Estimates from a network trained on simulations for materials that may not exist (not simulated directly).

When a Sn/Si1−xSnx (x = 0.09375) heterostructure (substrate: Ge(110)) is calculated with ML-HSE06 + spin-orbit coupling (remark: this method failed a lab check), the hole barrier from the first layer into the second is 0.6 eV.
We ran ML-r2SCAN+rVV10 on a neutral vacancy on the Sn sublattice in tin monoarsenide (SnAs) (F-43m, No. 216) (Sn-rich) and found that its formation energy is 0.2 eV.
We ran ML-r2SCAN with HSE06's shift on melt-quenched amorphous Hf0.87W0.13O2.13 (remark: a learned potential made the glass; this method failed a lab check) and found that its estimated Tauc gap is 4.2 eV.
We ran ML-r2SCAN on a learned potential's paths on W vacancy (V_{W}) diffusion in epsilon-tungsten semicarbide (path: the easiest) and found that its migration barrier is 2.8 eV.